Compound  Symmetry  Case  Method  Remark  Result
film of Zn<sub>3</sub>P<sub>2</sub>(001) (P4<sub>2</sub>/nmc) on BaZnOS(010) (Cmcm)  -  -  ML-r²SCAN+rVV10  this method failed a lab check  work of separation 0.61 J/m²
Ag12Sn  I4/mmm  (211) surface  ML-DFT (r2SCAN)  -  surface energy 0.91 J/m2
Sn<sub>0.0625</sub>Ge<sub>0.9375</sub>/Ge<sub>0.1875</sub>Si<sub>0.8125</sub> heterojunction, (001) orientation, at the in-plane lattice constant of Si<sub>0.6875</sub>Ge<sub>0.3125</sub>  -  -  ML-HSE06 with spin–orbit coupling  this method failed a lab check  hole barrier from the first layer into the second 0.94 eV
Si(110) with a Ta<sub>3</sub>B<sub>4</sub> overlayer, with segregated Sb  -  -  ML-DFT (r2SCAN)  -  interface energy 1.57 J/m²